Predictions of a model fitted to DFT for materials that may not exist (not simulated directly).

1L-α-In2Se3 (tetrahedral In down) contacted by TiC (100) by ML-r2SCAN+rVV10 with HSE06 band edges (remark: this method failed a lab check) -> n-type SBH 0.55 eV
monolayer α-In2Se3 (tetrahedral In down) on V(110) by ML-r2SCAN+rVV10 with HSE06 band edges (remark: this method failed a lab check) -> n-type SBH 0.55 eV
1L-PdSe2 contacted by Cu (110) by ML-r2SCAN+rVV10 with HSE06 band edges (remark: this method failed a lab check) -> n-type SBH 0.87 eV
monolayer InSe on Ru(0001) by ML-r2SCAN+rVV10 with HSE06 band edges (remark: this method failed a lab check) -> n-type SBH 0.46 eV